These notes report only estimates from a machine-learned model of what the named methods would give, not calculations or measurements. Some random noise has been added.

The entry for a vanadium dopant on a Ga site neighboring Ru at an interstitial site in zinc-blende GaP records the ML-predicted HSE06 complex binding energy (neutral pair from neutral constituents, positive means attraction) as about 1.75 eV.
Turning to zinc on a host lattice site at the junction of Hf and Ge(001) (remark: an idealized interface), the ML-predicted r2SCAN segregation energy (minimum dopant energy over interface sites minus its energy within the semiconductor) amounts to about -1.6 eV.
Going by ML-predicted r2SCAN, the film-substrate work of separation (including relaxation, with the impurity remaining on the surface where it is more stable) for the Ag(001)/SrO(001) interface with 1.4e15 atoms/cm² of manganese (remark: not checked against measurements) should be 1.92 J m-2.
ML-predicted r²SCAN+rVV10 relaxed film-substrate work of separation for Ti(0001)/TeO₂(101) with 1.2e15 atoms/cm² of boron between film and substrate (remark: this method failed a lab check: a work of adhesion's change between two substrates): 3.1 J m-2.
With ML-predicted HSE06, the binding energy (energy released on pairing) for neutral pair from neutral constituents for the copper-chromium pair (Cu_{i}–Cr_{Ge}) in diamond-cubic Ge (Fd-3m, No. 227) is about 2.1 eV.
With ML-predicted HSE06, the E_b (positive means attraction) for neutral pair from neutral constituents for the Sb_Si-Sc_Zr complex in ZrSiO4 (zirconium(IV) silicate) (I41/amd, No. 141) is about 5.7 eV.
Applied to one hydrogen atom in an interstitial position at the interface that Si(110) forms with Hf (remark: an idealized interface), ML-predicted r2SCAN gives the segregation energy per atom (most stable interface position minus a position inside the semiconductor) as -2.4 eV.
Based on ML-predicted HSE06, the Eb (neutral pair from neutral constituents, isolated defects minus complex) for the S–Li complex (S_{Si}–Li_{Si}) in zinc-blende SiGe (F-43m, an ordered alloy) is estimated at 1.62 eV.
With exchange and correlation described by ML-predicted r2SCAN, the film-substrate work of separation (including relaxation, with the impurity remaining on the surface where it is more stable) for the Pt(001)/PtCoO₂(011̄2) boundary decorated with 4.3e14 titanium atoms per square centimetre (remark: not checked against measurements) is 2.1 J m-2.
System: single-layer MoTe₂ containing tungsten at a site normally held by Te and a single Mo vacancy as nearest neighbours (remark: all defects neutral); functional: ML-predicted HSE06; defect-pair binding energy: 2.8 eV.
The ML-predicted r2SCAN interfacial segregation energy for one boron atom in place of a host Si atom at an interface site in the SrSi/Si(110) stack (remark: an idealized interface) is -1.0 eV.
If you need the E_bind (neutral defects, positive means attraction) for the arsenic–chromium complex (As(La)–Cr(i)) in rhombohedral LAO (R-3c), ML-predicted HSE06 gives 3.62 eV.
Method: ML-predicted r²SCAN+rVV10; property: interfacial work of separation; structure: polar orthorhombic hafnia-structured ZrO₂(210) covered first with an amount of nitrogen equivalent to 0.62 ML and then with Pt(111) (remark: this method failed a lab check: a work of adhesion's change between two substrates); value: 0.5 J m-2.
Based on ML-predicted HSE06, the interstitial binding energy (relative to the existing neutral cluster and a distant neutral interstitial, positive if bound) for an extra molybdenum atom between lattice sites attached to a complex of one vacancy and three Te on adjoining lattice sites in α-Ge is estimated at 1.5 eV.
Entry for the iron interstitial at the buried interface of Y₅Ge₃-covered Si(111) (remark: an idealized interface): ML-predicted r2SCAN interfacial segregation energy = -2.43 eV.
The attachment energy (one extra neutral interstitial joining a neutral cluster, positive if bound) obtained with ML-predicted HSE06 for one sodium atom in an interstitial position bound to a vacancy whose nearest neighbours include three Bi in elemental silicon-I is 1.1 eV.
Within the ML-predicted r2SCAN approximation, the relaxed separation work (lower of the values for leaving the impurity on the film or on the substrate) for the Rh(111)/LaScO₃(001) stack with 1.1e15 atoms/cm² of nitrogen between the layers (remark: not checked against measurements) takes the value 0.5 J m-2.
The ML-predicted r2SCAN result for the dopant segregation energy (best interface site relative to the semiconductor interior, negative if the interface is preferred) of titanium at an interstitial site located at the Si(110)/TiPt₃ boundary (remark: an idealized interface) is -1.9 eV.
